## triclinic Cu₇Zn₄Si (space group No. 2)
ML-DFT (r2SCAN) results
shear modulus μ: 44.4 GPa